Surrogate-model predictions

We ran ML-r2SCAN+rVV10 on hexagonal Co(101̄0)/rhombohedral CdCl₂(0001) (remark: this method failed a lab check: work of separation) and found that its ideal work of separation is 0.51 J/m2. We ran ML-r2SCAN+rVV10 on hexagonal AuSn(0001)/cubic LuMg(111) and found that its ideal work of separation is 3.83 J/m2. When β-ThCl₄(101)/tetragonal Cu₂HgSiTe₄(110) is calculated with ML-r2SCAN+rVV10, the ideal work of separation is 0.34 J/m2. We ran ML-r2SCAN+rVV10 on hexagonal Pt₂Si₃(101̄0)/orthorhombic LaRh(010) and found that its ideal work of separation is 2.83 J/m2. When tetragonal Co₂B(101)/D03 Fe₃Si(100) is calculated with ML-r2SCAN+rVV10, the ideal work of separation is 4.61 J/m2. We ran ML-r2SCAN+rVV10 on rhombohedral La₄Ti₃O₁₂(101̄4)/orthorhombic Rh₂O₃(100) and found that its ideal work of separation is 1.75 J/m2. We ran ML-r2SCAN+rVV10 on C15 YPt₂(110)/orthorhombic ZrGeTe₄(010) (remark: this method failed a lab check: work of separation) and found that its ideal work of separation is 1.28 J/m2. When tetragonal PdS(101)/cubic TbNiSb(110) is calculated with ML-r2SCAN+rVV10, the ideal work of separation is 2.34 J/m2. We ran ML-r2SCAN+rVV10 on cubic DyH₂(111)/hexagonal MoTe₂(0001) (remark: this method failed a lab check: work of separation) and found that its ideal work of separation is 0.97 J/m2. We ran ML-r2SCAN+rVV10 on C15 HfMo₂(110)/cubic TmAu(100) and found that its ideal work of separation is 3.68 J/m2. When trigonal ZrTe₂(0001)/cubic AuZn(111) is calculated with ML-r2SCAN+rVV10, the ideal work of separation is 0.77 J/m2. We ran ML-r2SCAN+rVV10 on rock-salt InTe(100)/half-Heusler YNiSb(110) (remark: this method failed a lab check: work of separation) and found that its ideal work of separation is 1.23 J/m2. We ran ML-r2SCAN+rVV10 on P63/mmc Os(0001) on Fm-3m Ac(111) and found that its ideal work of separation is 3.38 J/m2. We ran ML-r2SCAN+rVV10 on P6/mmm HfB2(0001) on R-3m B6P(0001) (remark: this method failed a lab check: work of separation) and found that its ideal work of separation is 6.09 J/m2. When Cmcm YGe(001) on Im-3m K(110) is calculated with ML-r2SCAN+rVV10, the ideal work of separation is 0.64 J/m2. We ran ML-r2SCAN+rVV10 on tetragonal MoO₂(101)/rhombohedral PdCoO₂(011̄5) and found that its ideal work of separation is 2.03 J/m2. We ran ML-r2SCAN+rVV10 on columbite MgNb₂O₆(100)/palmierite-type Ba₃V₂O₈(0001) and found that its ideal work of separation is 1.58 J/m2. When Pm-3m TiIr3(100) on Pnma ZrPtGe(001) is calculated with ML-r2SCAN+rVV10, the ideal work of separation is 4.73 J/m2. We ran ML-r2SCAN+rVV10 on cubic LaS(100)/cubic CoO(100) (remark: this method failed a lab check: work of separation) and found that its ideal work of separation is 0.93 J/m2. When orthorhombic Nb₅B₆(010)/fcc Ag(100) is calculated with ML-r2SCAN+rVV10, the ideal work of separation is 2.82 J/m2. When tetragonal Sr₂Nb₅O₉(001)/monoclinic TiO(201̄) is calculated with ML-r2SCAN+rVV10, the ideal work of separation is 2.56 J/m2. When PuBr3-type DyCl₃(001)/orthorhombic ZrGeTe₄(010) is calculated with ML-r2SCAN+rVV10, the ideal work of separation is 0.09 J/m2. When A15 Cr₃Si(100)/L12 VRh₃(111) is calculated with ML-r2SCAN+rVV10, the ideal work of separation is 5.01 J/m2. We ran ML-r2SCAN+rVV10 on Immm V3B4(110) on Cmcm NbB(001) and found that its ideal work of separation is 4.11 J/m2. When perovskite Ti₃AlC(100)/TiSi₂(111) (Fddd) is calculated with ML-r2SCAN+rVV10, the ideal work of separation is 3.04 J/m2. When orthorhombic LaRh(010)/wurtz-stannite Cu₂CdSiS₄(010) is calculated with ML-r2SCAN+rVV10 (remark: this method failed a lab check: work of separation), the ideal work of separation is 1.32 J/m2. When C15 LuIr₂(110)/fcc Cu(100) is calculated with ML-r2SCAN+rVV10, the ideal work of separation is 3.98 J/m2. When CsCl-type PrCd(111)/tetragonal TiAl₃(001) is calculated with ML-r2SCAN+rVV10, the ideal work of separation is 2.31 J/m2. We ran ML-r2SCAN+rVV10 on Pm-3m Ba3SnO(110) on Fm-3m LaN(100) (remark: this method failed a lab check: work of separation) and found that its ideal work of separation is 0.49 J/m2. When Fm-3m Cu(100) on R-3m CaGa2As2(10-14) is calculated with ML-r2SCAN+rVV10 (remark: this method failed a lab check: work of separation), the ideal work of separation is 1.59 J/m2. When fcc Cu(100)/rhombohedral IrF₃(0001) is calculated with ML-r2SCAN+rVV10 (remark: this method failed a lab check: work of separation), the ideal work of separation is 2.29 J/m2. We ran ML-r2SCAN+rVV10 on trigonal SrSb₂O₆(101̄2)/orthorhombic Ta₃N₅(110) and found that its ideal work of separation is 1.71 J/m2.